Task: estimate the ML-DFT (r2SCAN) result for monoclinic aluminum iron copper selenide (Al3Fe4Cu3Se14) (space group Cm).
Answer: plasma frequency 1.21 eV

Q: What does ML-DFT (r2SCAN) give for triclinic gold tin germanide (Au4Sn2Ge) (space group P-1)?
A: The plasma frequency is 5.54 eV.

Task: estimate the ML-DFT (r2SCAN) result for hexagonal Zr3Ti9Si4P2 (space group P-62m).
Answer: plasma frequency 2.27 eV

Q: What does ML-DFT (r2SCAN) give for trigonal CaMgSb2Al2 (space group P-3m1)?
A: The plasma frequency is 2.87 eV.